Machine-learning estimates, not calculations

At the ML-r2SCAN+rVV10 level, a tantalum disilicide (10-10) [P6_422]/antimony selenide (100) [Pnma] junction (remark: this method failed a lab check: work of separation) shows a work of separation W_sep of 1.6 J m⁻².
At the ML-r2SCAN+rVV10 level, a RuGe(100) [P2_13]/hafnium germanate (001) [I4_1/a] junction shows a work of separation W_sep of 1.2 J m⁻².
According to ML-r2SCAN+rVV10, a strontium zirconate (001) [Pnma]/cadmium sulfide (110) [F-43m] junction has a work of separation W_sep of 1.2 J m⁻².
According to ML-r2SCAN+rVV10, a PtTe(0001) [R-3m]/calcium metaantimonate (10-11) [P-31m] junction (remark: this method failed a lab check: work of separation) has a work of separation W_sep of 0.4 J m⁻².
According to ML-r2SCAN+rVV10, I4/mmm TaNi2(112) on P63/mmc Ti3Al(10-10) has a work of separation W_sep of 4.7 J m⁻².
According to ML-r2SCAN+rVV10, a vanadium(110) [Im-3m]/dicalcium silicate (100) [Pnma] junction (remark: this method failed a lab check: work of separation) has a work of separation W_sep of 1.1 J m⁻².
According to ML-r2SCAN+rVV10, a NbRh3(100) [Pm-3m]/strontium zirconate (100) [Pm-3m] junction (remark: this method failed a lab check: work of separation) has a work of separation W_sep of 1.9 J m⁻².
According to ML-r2SCAN+rVV10, a Ti4O5(101) [I4/m]/osmium diantimonide (010) [Pnnm] junction (remark: this method failed a lab check: work of separation) has a work of separation W_sep of 2.5 J m⁻².